Estimated by a model fitted to DFT

Task: estimate the ML-predicted r²SCAN+rVV10 result for P63/mmc Re(0001) on Pm-3n Nb3Au(100).
Answer: work of separation 4.65 J/m²

Q: What does ML-predicted r²SCAN+rVV10 give for Mo(110) [Im-3m] on top of LaMg2(110) [Fd-3m]?
A: The work of separation is 2.85 J/m².

Q: What does ML-predicted r²SCAN+rVV10 give for BaWO4(112) [I4_1/a] on top of SrMoO4(112) [I4_1/a]?
A: The work of separation is 1.3 J/m².

Q: What does ML-predicted r²SCAN+rVV10 give for Li2PdO2(011) [Immm] on top of SrMg2N2(0001) [P-3m1]?
A: The work of separation is 0.93 J/m².

Q: What does ML-predicted r²SCAN+rVV10 give for MnTiO3(10-14) [R-3] on top of HfS3(001) [P2_1/m]?
A: The work of separation is 0.38 J/m².

Task: estimate the ML-predicted r²SCAN+rVV10 result for BaSnO3(110) [Pm-3m] on top of LaScO3(001) [Pnma].
Answer: work of separation 3.21 J/m²

Task: estimate the ML-predicted r²SCAN+rVV10 result for RbLuSe2(10-14) [R-3m] on top of Ho2O2Se(01-11) [P-3m1].
Answer: work of separation 0.57 J/m²

Q: What does ML-predicted r²SCAN+rVV10 give for Pm-3m PrHg(110) on I4/m Hf5Te4(110)?
A: The work of separation is 1.32 J/m².

Q: What does ML-predicted r²SCAN+rVV10 give for NaInSe2(10-14) [R-3m] on top of La2O2Te(102) [I4/mmm]?
A: The work of separation is 0.7 J/m².

Q: What does ML-predicted r²SCAN+rVV10 give for Pm-3n W(100) on P-31m CdAs2O6(10-10) (remark: this method failed a lab check: work of separation)?
A: The work of separation is 4.62 J/m².

Task: estimate the ML-predicted r²SCAN+rVV10 result for PtGe2(110) [Pnnm] on top of V2MoO8(010) [Cmm2] (remark: this method failed a lab check: work of separation).
Answer: work of separation 1.23 J/m²

Task: estimate the ML-predicted r²SCAN+rVV10 result for V(111) [Im-3m] on top of CoSi2(110) [Fm-3m].
Answer: work of separation 4.58 J/m²

Q: What does ML-predicted r²SCAN+rVV10 give for CoSi2(111) [Fm-3m] on top of TaRu(110) [P4/mmm]?
A: The work of separation is 4.41 J/m².

Q: What does ML-predicted r²SCAN+rVV10 give for TiW(100) [Fd-3m] [bcc (100)] on top of AuZn(100) [Pm-3m]?
A: The work of separation is 4.14 J/m².

Q: What does ML-predicted r²SCAN+rVV10 give for TaN(10-10) [P-62m] on top of Nb21S8(110) [I4/m]?
A: The work of separation is 4.72 J/m².

Q: What does ML-predicted r²SCAN+rVV10 give for Co2FeAl(110) [Fm-3m] on top of LaCuOS(102) [P4/nmm] (remark: this method failed a lab check: work of separation)?
A: The work of separation is 1.47 J/m².

Q: What does ML-predicted r²SCAN+rVV10 give for TiAl3(112) [I4/mmm] on top of Ba3SnO(110) [Pm-3m]?
A: The work of separation is 0.91 J/m².

Task: estimate the ML-predicted r²SCAN+rVV10 result for CuAl(10-1) [C2/m] on top of ThO2(111) [Fm-3m] (remark: this method failed a lab check: work of separation).
Answer: work of separation 1.13 J/m²

Task: estimate the ML-predicted r²SCAN+rVV10 result for SrO2(001) [I4/mmm] on top of Al2O3(100) [C2/m].
Answer: work of separation 0.48 J/m²

Task: estimate the ML-predicted r²SCAN+rVV10 result for Zr3GeO8(001) [I-42m] on top of HfZrO4(001) [P2_1] [ferroelectric hafnia (100)].
Answer: work of separation 3.43 J/m²

Q: What does ML-predicted r²SCAN+rVV10 give for LaPd3(100) [Pm-3m] on top of TiSi2(001) [Cmcm]?
A: The work of separation is 3.74 J/m².

Q: What does ML-predicted r²SCAN+rVV10 give for SrPd2(100) [Fd-3m] on top of SrTiO3(100) [Pm-3m] (remark: this method failed a lab check: work of separation)?
A: The work of separation is 1.77 J/m².

Task: estimate the ML-predicted r²SCAN+rVV10 result for Rh(100) [Fm-3m] on top of TiAlN2(001) [P4/mmm] [rock salt (100)].
Answer: work of separation 3.94 J/m²

Task: estimate the ML-predicted r²SCAN+rVV10 result for Pt(110) [Fm-3m] on top of Pd3Sn(111) [Pm-3m].
Answer: work of separation 3.3 J/m²

Q: What does ML-predicted r²SCAN+rVV10 give for P63/mmc PtSb(10-10) on P4/mmm TiAlN2(001) [rock salt (100)]?
A: The work of separation is 1.34 J/m².

Task: estimate the ML-predicted r²SCAN+rVV10 result for Ni(111) [Fm-3m] on top of Zr2Si(101) [I4/mcm].
Answer: work of separation 3.78 J/m²

Q: What does ML-predicted r²SCAN+rVV10 give for InSb(110) [F-43m] on top of HfSe3(001) [P2_1/m]?
A: The work of separation is 0.23 J/m².

Q: What does ML-predicted r²SCAN+rVV10 give for Zn(0001) [P6_3/mmc] on top of Nb3Si(100) [P4_2/n]?
A: The work of separation is 3.05 J/m².

Task: estimate the ML-predicted r²SCAN+rVV10 result for Cmc21 Gd3GaO6(110) on P42/nmc HfO2(001).
Answer: work of separation 1.6 J/m²

Q: What does ML-predicted r²SCAN+rVV10 give for SiC(110) [F-43m] on top of BaZrO3(100) [Pm-3m]?
A: The work of separation is 2.47 J/m².

Q: What does ML-predicted r²SCAN+rVV10 give for Ta(111) [Im-3m] on top of TmTl(111) [Pm-3m]?
A: The work of separation is 2.9 J/m².

Q: What does ML-predicted r²SCAN+rVV10 give for Pd7Se4(110) [P2_12_12] on top of TlF(001) [Pbcm] (remark: this method failed a lab check: work of separation)?
A: The work of separation is 0.69 J/m².